Surrogate-model predictions for materials that may not exist (not first-principles results).

Task: estimate the ML-r2SCAN with HSE06's shift result for Hf3Se glass (remark: a learned potential made the glass; this method failed a lab check).
Answer: estimated E_g (Tauc) 2.73 eV

Task: estimate the ML-r2SCAN with HSE06's shift result for amorphous Sb62Al38 oxynitride with 45% N (remark: a learned potential made the glass; this method failed a lab check).
Answer: estimated E_g (Tauc) 2.79 eV

Task: estimate the ML-r2SCAN with HSE06's shift result for lanthanum-germanium-sulfur glass (18 at.% La, 26 at.% Ge and 56 at.% S) (remark: a learned potential made the glass; this method failed a lab check).
Answer: estimated E_g (Tauc) 2.49 eV

Q: What does ML-r2SCAN with HSE06's shift give for barium-germanium-silicon glass (26 at.% Ba, 39 at.% Ge and 35 at.% Si) (remark: a learned potential made the glass; this method failed a lab check)?
A: The estimated E_g (Tauc) is 1.38 eV.

Task: estimate the ML-r2SCAN with HSE06's shift result for amorphous Si49K33P18 oxide (remark: a learned potential made the glass; this method failed a lab check).
Answer: estimated E_g (Tauc) 6.51 eV

Q: What does ML-r2SCAN with HSE06's shift give for La23.8Ca17.2Ba3.1O55.9 glass (remark: a learned potential made the glass; this method failed a lab check)?
A: The estimated E_g (Tauc) is 4.55 eV.

Task: estimate the ML-r2SCAN with HSE06's shift result for Al19Mg14.9Ta4Nb2.4O59.6 glass (remark: a learned potential made the glass; this method failed a lab check).
Answer: estimated E_g (Tauc) 4.87 eV

Q: What does ML-r2SCAN with HSE06's shift give for niobium-germanium-arsenic glass (47 at.% Nb, 35 at.% Ge and 18 at.% As) (remark: a learned potential made the glass; this method failed a lab check)?
A: The estimated E_g (Tauc) is 2.36 eV.

Task: estimate the ML-r2SCAN with HSE06's shift result for Zn24.2W7Pb5.7Si4.1O59 glass (remark: a learned potential made the glass; this method failed a lab check).
Answer: estimated E_g (Tauc) 3.74 eV

Task: estimate the ML-r2SCAN with HSE06's shift result for Ga/K-doped Ta2O5 glass (14 cation % Ga and 5 cation % K) (remark: a learned potential made the glass; this method failed a lab check).
Answer: estimated E_g (Tauc) 4.72 eV

Task: estimate the ML-r2SCAN with HSE06's shift result for amorphous Si96Mg4 oxide (remark: a learned potential made the glass; this method failed a lab check).
Answer: estimated E_g (Tauc) 7.66 eV

Q: What does ML-r2SCAN with HSE06's shift give for amorphous Hf86Mg14 oxynitride with 49% N (remark: a learned potential made the glass; this method failed a lab check)?
A: The estimated E_g (Tauc) is 3.28 eV.

Q: What does ML-r2SCAN with HSE06's shift give for Al27.3Bi6.6Hf5.1O61 glass (remark: a learned potential made the glass; this method failed a lab check)?
A: The estimated E_g (Tauc) is 4.40 eV.

Task: estimate the ML-r2SCAN with HSE06's shift result for Si16.7Te9.8Hf9.8O45.2N18.4 glass (remark: a learned potential made the glass; this method failed a lab check).
Answer: estimated E_g (Tauc) 3.51 eV

Task: estimate the ML-r2SCAN with HSE06's shift result for tellurium-selenium glass (3 at.% Te and 97 at.% Se) (remark: a learned potential made the glass; this method failed a lab check).
Answer: estimated E_g (Tauc) 1.40 eV

Q: What does ML-r2SCAN with HSE06's shift give for Si22.6Mg14.8La3.7O46N13 glass (remark: a learned potential made the glass; this method failed a lab check)?
A: The estimated E_g (Tauc) is 5.47 eV.

Q: What does ML-r2SCAN with HSE06's shift give for Bi25.8La6.8Nb5.3O62.1 glass (remark: a learned potential made the glass; this method failed a lab check)?
A: The estimated E_g (Tauc) is 3.29 eV.

Q: What does ML-r2SCAN with HSE06's shift give for La15.9Ta15.3Al2.7O66.1 glass (remark: a learned potential made the glass; this method failed a lab check)?
A: The estimated E_g (Tauc) is 5.11 eV.

Q: What does ML-r2SCAN with HSE06's shift give for Si18.7W8.3Ti3.7O69.4 glass (remark: a learned potential made the glass; this method failed a lab check)?
A: The estimated E_g (Tauc) is 4.45 eV.

Task: estimate the ML-r2SCAN with HSE06's shift result for Ti17.4Ge8.8W5.4O68.5 glass (remark: a learned potential made the glass; this method failed a lab check).
Answer: estimated E_g (Tauc) 4.15 eV

Task: estimate the ML-r2SCAN with HSE06's shift result for lanthanum-gallium-tellurium glass (26 at.% La, 15 at.% Ga and 59 at.% Te) (remark: a learned potential made the glass; this method failed a lab check).
Answer: estimated E_g (Tauc) 1.50 eV

Q: What does ML-r2SCAN with HSE06's shift give for Ta19.1La13.5Ba2.1O55.5N9.8 glass (remark: a learned potential made the glass; this method failed a lab check)?
A: The estimated E_g (Tauc) is 4.07 eV.

Q: What does ML-r2SCAN with HSE06's shift give for 28.2Ta2O5-43.6TiO2-28.2SiO2 glass (mol%) (remark: a learned potential made the glass; this method failed a lab check)?
A: The estimated E_g (Tauc) is 4.41 eV.

Q: What does ML-r2SCAN with HSE06's shift give for arsenic-boron-selenium glass (25 at.% As, 8 at.% B and 67 at.% Se) (remark: a learned potential made the glass; this method failed a lab check)?
A: The estimated E_g (Tauc) is 1.65 eV.

Q: What does ML-r2SCAN with HSE06's shift give for gallium-antimony-tellurium glass (14 at.% Ga, 17 at.% Sb and 69 at.% Te) (remark: a learned potential made the glass; this method failed a lab check)?
A: The estimated E_g (Tauc) is 0.67 eV.

Task: estimate the ML-r2SCAN with HSE06's shift result for amorphous Y83Al12P5 oxynitride with 56% N (remark: a learned potential made the glass; this method failed a lab check).
Answer: estimated E_g (Tauc) 3.09 eV

Task: estimate the ML-r2SCAN with HSE06's shift result for amorphous Bi38Ni35Zr27 oxide (remark: a learned potential made the glass; this method failed a lab check).
Answer: estimated E_g (Tauc) 3.47 eV

Task: estimate the ML-r2SCAN with HSE06's shift result for amorphous Zr56Hf29Al15 oxide (remark: a learned potential made the glass; this method failed a lab check).
Answer: estimated E_g (Tauc) 5.22 eV

Q: What does ML-r2SCAN with HSE06's shift give for amorphous Zn69Ga16N15 oxide (remark: a learned potential made the glass; this method failed a lab check)?
A: The estimated E_g (Tauc) is 2.89 eV.

Task: estimate the ML-r2SCAN with HSE06's shift result for Ta/Ge-doped SiO2 glass (14 cation % Ta and 8 cation % Ge) (remark: a learned potential made the glass; this method failed a lab check).
Answer: estimated E_g (Tauc) 5.75 eV

Q: What does ML-r2SCAN with HSE06's shift give for Y21.4Si15.5O63.1 glass (remark: a learned potential made the glass; this method failed a lab check)?
A: The estimated E_g (Tauc) is 6.11 eV.

Q: What does ML-r2SCAN with HSE06's shift give for Si24.4Hf12O45.2N18.4 glass (remark: a learned potential made the glass; this method failed a lab check)?
A: The estimated E_g (Tauc) is 4.50 eV.